compound; symmetry; case; method; remark; result
La3ScSb5; P63/mcm; -; ML-r2SCAN+rVV10; -; plasma frequency ωp 3.35 eV
monolayer Sb2Te3 on Ag(110); -; -; ML-r2SCAN+rVV10; -; unrelaxed work of separation W_sep 0.87 J m⁻²
two-layer SrB2Se6; -; -; ML-r2SCAN+rVV10; this method failed a lab check; W_sep 0.353 J m⁻²
non-crystalline AlZnAsS (atomic ratio Al:Zn:As:S = 18:4:24:54); -; -; ML-hybrid DFT (HSE06); a learned potential made the glass; estimated electronic band gap ignoring tail states 2.70 eV
non-crystalline GeSbSe (atomic ratio Ge:Sb:Se = 12:6:82); -; -; ML-r2SCAN with HSE06's shift; "a learned potential made the glass; this method failed a lab check"; estimated optical band gap Eg from the Tauc plot 1.55 eV
C2H8CoMoN2O4; P21/c; -; ML-DFT (r2SCAN); -; shear modulus G 11.9 GPa
(011)-oriented Rb2PdSe2 surface; Immm; from the bulk band edges; ML-r2SCAN+rVV10; -; valence band maximum below the vacuum level 3.28 eV
Be4Si3Ge2C2N12; Pmn21; -; ML-DFT (r2SCAN); -; κL (avg., isotopically pure, 300 K, r2SCAN-BTE) 62 W/(m·K)
NaAsP2O7; P1; (102) surface; ML-RPBE; -; nitrogen adsorption energy calculated with the RPBE functional 2.40 eV
CsScF4; P-62m; -; ML-r2SCAN, quasi-harmonic to first order; -; r2SCAN-calculated average linear thermal expansivity at T = 300 K 22.2 ppm/°C
(231)-oriented IrRhBa surface; Ima2; -; ML-RPBE; -; DFT-RPBE OH adsorption energy -1.21 eV
Ag3NbSe2S2; Cmm2; P atom occupying a S lattice site (P_S); ML-hybrid DFT (HSE06); further charges may be stable; trap level Et − Ev (+/0) 0.01 eV